Q: What does ML-r2SCAN meta-GGA give for Ba4Ca12Co9Pd4Pt3 (Pmm2)?
A: The G is 20.0 GPa.